a-Y0.7Sc0.3O1.09N0.27/4H-SiC stack
functional: ML-r2SCAN with hybrid band edges
remark: a learned potential made the glass; this method failed a lab check
electron barrier: -0.02 eV

TaAlPtWC8N8 in P-31c
functional: ML-r2SCAN+rVV10 and HSE06
static dielectric constant: 6.27

Pr6Si4S17 in P-1
functional: ML-DFT-r2SCAN
electron effective mass: 2.62 electron masses

Ni2B(110) surface in Pnnm
functional: ML-RPBE
work function: 4.47 eV

Rb2TeO3(112) surface in P-4c2
functional: ML-DFT-r2SCAN
ionization energy: 4.60 eV

CdTiGe2O7 in C2
functional: ML-DFT-HSE06
estimated band gap: 4.69 eV

Fm-3m HoAs(100) on Fm-3m BaSe(100)
functional: ML-r2SCAN+rVV10 with HSE06 band edges
remark: this method failed a lab check; 4f levels left out
electron barrier: 1.01 eV

K3MgAlTe3S in Amm2
functional: ML-DFT-r2SCAN
mean linear thermal expansion at 300 K: 24.4 ppm/K

YScGe2 in Pmc21
functional: ML-DFT-r2SCAN
shear modulus: 61 GPa

ordered Hf0.5Zr1.5N in P-3m1
functional: ML-DFT-r2SCAN
shear modulus: 77 GPa

CrGe4(22-1) surface in C2
functional: an ML model of the study of adsorption in HSE06+D4 (starting from r2SCAN's structures)
adsorption energy of OH by HSE06+D4: -0.57 eV

SrPtSn2Bi in I4mm
functional: ML-DFT-r2SCAN
shear modulus: 19.7 GPa